Predictions of a model fitted to DFT for known or invented materials.

We ran ML-r2SCAN+rVV10 on a-(Ta₂O₅)₀.₃₂₂(SiO₂)₀.₆₀₁(Al₂O₃)₀.₀₇₇ (remark: a learned potential made the glass) and found that its mass density ρ_m is 4.81 g cm⁻³.

We ran ML-r2SCAN on KBaSrO₅ in No. 15 (remark: without LO-TO splitting) and found that its highest phonon wavenumber at q = 0 (without LO–TO splitting) is 1006 1/cm.

We ran ML-r2SCAN with hybrid band edges on amorphous Ga0.8Ta0.2O1.7 on SiGe3 (remark: a learned potential made the glass; this method failed a lab check) and found that its conduction band discontinuity (barrier for electrons) is 0.68 eV.

We ran ML-r2SCAN on Ca₃Ti₄O₈ in No. 212 and found that its E_f is -3.03 eV/atom.

We ran ML-r2SCAN+rVV10 on Cd₂Bi₃Sb₃ in No. 189 and found that its B_0 is 44.3 GPa.

When a (11-23)-oriented Tb₂RhAl₃ surface in No. 166 is calculated with ML-r2SCAN, the work function φ is 3.59 eV.

We ran ML-r2SCAN on BaHgO₂ in No. 166 (remark: without LO-TO splitting) and found that its highest phonon wavenumber at q = 0 (without LO–TO splitting) is 676 1/cm.

We ran ML-r2SCAN on a neutral Sr vacancy in NaSr3Pd in P-1 (Sr-rich) and found that its E_form is 1.21 eV.

We ran ML-HSE06 on Bi₄W₂TeO₁₅ in No. 1 and found that its optical permittivity ε_opt is 5.21.

We ran ML-r2SCAN on the dilute limit of Hf doping in α-Cr and found that its solution enthalpy referenced to the pure solute element is 1.44 eV.

When Sr0.5Pb0.5HfO3/K0.5Ag0.5Nb0.25Sb0.75O3 on SrTiO3(001) is calculated with an ML model of a dielectric-dependent hybrid+SOC (remark: this method failed a lab check), the valence-band edge of Sr₀.₅Pb₀.₅HfO₃ above that of K₀.₅Ag₀.₅Nb₀.₂₅Sb₀.₇₅O₃ is 0.90 eV.

We ran ML-r2SCAN+U+rVV10 on WSCl₄ in No. 2 and found that its electron effective mass is 4.2 m0.